The ML-estimated thermal conductivity k associated with Ba₅Eu₄S₁₁ is 0.81 W m⁻¹ K⁻¹.